Surrogate-model predictions

Within ML-HSE06, Li on the Al sublattice and a single N atom replacing O side by side in θ-Al2O3 (space group C2/m) is found to have a binding energy of the complex formed via Li_Al(-2) + N_O(-1) → Li_Al–N_O(-3) of -1.7 eV.
H on Si's site next to S on Si's site in 4H-SiC was studied in ML-predicted HSE06 (remark: shallow levels aren't counted), where its -1/-2 level below the conduction band minimum equals 0.07 eV.
Within surrogate HSE06, an interstitial H atom directly beside an extra Na atom between lattice sites in α-quartz SiO2 (remark: shallow levels aren't counted) is found to have a transition level above valence band (+2/0) of 3.68 eV.
The nearest-neighbour pair of a single Be atom replacing Hf and Sn occupying one Hf site in monoclinic HfO2 was studied in ML-predicted HSE06, where its binding energy (attraction positive) for Be_Hf(0) + Sn_Hf(0) → Be_Hf–Sn_Hf(0) equals 0.37 eV.
An extra, interstitial Mn atom beside Pt substituting for Si in diamond cubic Si (space group Fd-3m) was studied in ML-estimated HSE06, where its binding energy associated with Pt_Si(-1) + Mn_i(+1) → Pt_Si–Mn_i(0) equals 1.45 eV.
Na on Ga's site next to interstitial Be in wurtzite GaN was studied in ML-predicted HSE06, where its complex binding energy, Na_Ga(-1) + Be_i(+2) → Na_Ga–Be_i(+1) equals 2.38 eV.
Within ML-estimated HSE06, B migration by the vacancy mechanism in ZrO2 (space group P42/nmc) (tetragonal, on Zr's site, paired with a vacancy of Zr, charge -5) is found to have a migration barrier of 2.21 eV.
Within estimated HSE06, Ga occupying one In site next to Ca occupying one In site in c-In2O3 (remark: shallow levels aren't counted) is found to have a position of the +1/0 level above the VBM of 0.42 eV.
Within ML-estimated HSE06, the 1NN complex of the N_O substitutional defect with the N interstitial in Hf0.5Zr0.5O2 in hafnia's polar orthorhombic form, with Hf and Zr in alternate (001) planes is found to have a complex binding energy for total charge +3 of 1.55 eV.
Within ML-HSE06, a single Fe atom replacing Al in the first coordination shell of Hf at a site normally held by Al in 2H-AlN is found to have a binding energy for all-neutral constituents of 2.41 eV.